# Estimates from a network trained on simulations for real and hypothetical materials (not simulated directly)

orthorhombic Mg$_{2}$ZnAl in Amm2; ML-r2SCAN; plasma energy in r2SCAN: 7.58 eV
tetragonal SiNiRhZr$_{2}$ in P4/nmm; ML-r2SCAN; plasma frequency: 3.31 eV
orthorhombic SrNdSbS$_{4}$ in Pnma; ML-HSE06 (remark: 4f levels left out); estimated band gap: 2.02 eV
Re4As6Se3 in R3m; ML-PBEsol; shear modulus: 77 GPa
monoclinic Ag$_{2}$HgGeS$_{4}$ in Pc, Sb$_\text{Ge}$; ML-HSE06 (remark: further charges may be stable); transition level above valence band (+1/0): 1.35 eV
LaCuO$_{3}$ (10$\bar{1}$4)/inverse perovskite Ba$_{3}$SiO (010) stack; ML-r2SCAN+rVV10 with HSE06 band edges (remark: this method failed a lab check); electron barrier: 0.86 eV
orthorhombic potassium pentafluorotellurate in Pnma, (210) surface plane; ML-r2SCAN+rVV10; ionization potential: 7.82 eV
In$_{0.25}$Al$_{0.3125}$Ga$_{0.4375}$N–In$_{0.0625}$Al$_{0.5625}$Ga$_{0.375}$N heterointerface, (0001) orientation, at the in-plane lattice constant of GaN; ML-HSE06+SOC (remark: this method failed a lab check); electron barrier from the first layer into the second: 0.78 eV
triclinic Ag$_{9}$BS$_{6}$ in P1; ML-HSE06; electronic permittivity: 7.47
Al$_{2}$O$_{3}$ covered by Pd$_{3}$Co; ML-r2SCAN (remark: a learned potential made the glass; this method failed a lab check); effective work function: 4.96 eV
amorphous In89W6Zn5 oxide; ML-r2SCAN+rVV10 (remark: a learned potential made the glass); Young's modulus: 103 GPa
monoclinic NaBaBiWO$_{6}$ in P2$_{1}$/m; ML-r2SCAN+rVV10; formation energy: -2.33 eV/atom
trigonal SrPd$_{2}$H$_{2}$ in P$\bar{3}$m1; ML-r2SCAN, from the Fermi surface; mean plasma frequency: 4.20 eV
a-Te$_{0.61}$Se$_{0.21}$Ge$_{0.12}$Si$_{0.06}$; ML-r2SCAN with HSE06's shift (remark: a learned potential made the glass; this method failed a lab check); estimated Tauc gap: 0.78 eV
amorphous germanium-sulfur (25 at.% Ge and 75 at.% S); ML-r2SCAN+D3 (remark: a learned potential made the glass); formation energy: -0.19 eV/atom
monoclinic YCuO$_{2}$ in P2$_{1}$/c, V$_\text{Cu}$; ML-r2SCAN with HSE06 band edges (remark: further charges may be stable); transition level above valence band (0/-1): 0.37 eV
Ni3CdO4 in Pmn21, (010) surface, from the bulk band edges; ML-r2SCAN; ionization potential: 5.29 eV
orthorhombic Rb$_{2}$YReAs$_{4}$ in Pmn2$_{1}$; ML-r2SCAN; electronic permittivity by r2SCAN: 7.68
KCu4CaS8 in Cm; ML-r2SCAN; bulk modulus: 39.1 GPa
monoclinic K$_{4}$NaLiAg$_{2}$F$_{8}$ in P2/m; ML-r2SCAN; hole mass: 10.3 m_e
Al2BiP in I-42d, interstitial H; an ML model of the study of a defect (r2SCAN+rVV10, against HSE06's band edges) (remark: further charges may be stable); defect's formation energy in mid-gap, under the growth that favours it: 1.52 eV
triclinic Sn$_{2}$GeRuS$_{4}$ in P1; ML-r2SCAN; shear modulus: 43.6 GPa
Al$_{0.5}$In$_{0.5}$As–In$_{0.1875}$Al$_{0.8125}$As$_{0.4375}$Sb$_{0.5625}$ heterointerface, (001) orientation, at the in-plane lattice constant of In$_{0.0625}$Al$_{0.9375}$Sb; ML-HSE06+SOC (remark: this method failed a lab check); hole barrier from the first layer into the second: -0.16 eV
HfSe$_{3}$ (10$\bar{1}$)/tetragonal HfO$_{2}$ (101); ML-r2SCAN+rVV10 (remark: this method failed a lab check); work of separation: 0.61 J/m²
tetragonal V$_{12}$Ni$_{6}$Sn$_{2}$GeSb$_{3}$ in P$\bar{4}$m2; ML-r2SCAN; formation energy: -0.24 eV/atom
R-3m Sb2Te3(0001) on Fddd RuAl2(111); ML-r2SCAN+rVV10 with HSE06 band edges; valence offset (film less substrate): -0.62 eV
amorphous hafnium aluminum scandium oxynitride (Hf$_{0.82}$Al$_{0.11}$Sc$_{0.07}$O$_{1.273}$N$_{0.424}$); ML-r2SCAN+rVV10 (remark: a learned potential made the glass); Young's modulus: 160 GPa
triclinic Al$_{2}$Si$_{4}$O$_{11}$ in P$\bar{1}$, H$_\text{i}$; an ML model of the study of a defect (r2SCAN+rVV10, against HSE06's band edges, with one trapped carrier's self-interaction removed) (remark: further charges may be stable); defect's formation energy in mid-gap, under the growth that favours it: 1.22 eV
rhombohedral V$_{5}$Ge$_{2}$ in R$\bar{3}$m, (11$\bar{2}$0) surface plane; ML-r2SCAN+rVV10; work function: 4.36 eV
YCo6Pb4 in R-3m, (0001) surface; ML-r2SCAN; work function: 4.03 eV
tetragonal AgGa$_{2}$SbTe$_{2}$ in I$\bar{4}$m2, (100) surface plane; ML-r2SCAN+rVV10; work function: 4.60 eV
monoclinic Yb$_{4}$Eu$_{6}$Mg$_{4}$Zn$_{6}$P$_{15}$ in C2/m; ML-r2SCAN; plasma frequency: 0.54 eV